* Na9Ag3BiNb3O16 (R3m, #160): ML-r2SCANh formation energy -1.92 eV per atom
* La2BaCa4Si3 (C2/m): ML-DFT (r2SCAN) formation energy -0.45 eV per atom